1. beryllium sulfide (110) (F-43m)/nickel oxide (100) (Fm-3m) heterojunction: ML-r2SCAN+rVV10 with HSE06 band edges E_v(BeS) - E_v(NiO) -0.7 eV
2. cesium chloride (110) (Pm-3m)/silver indium sulfide (110) (I-42d) heterojunction: ML-r2SCAN+rVV10 with HSE06 band edges E_v(CsCl) - E_v(AgInS2) -2.2 eV
3. Pnma SrZrO3(010) on I-42m Cu2CaGeTe4(110): ML-r2SCAN+rVV10 with HSE06 band edges E_v(SrZrO3) - E_v(Cu2CaGeTe4) -2.7 eV
4. zinc fluoride (100) (P4_2/mnm)/antimony telluride (0001) (R-3m) heterojunction: ML-r2SCAN+rVV10 with HSE06 band edges E_v(ZnF2) - E_v(Sb2Te3) -5.2 eV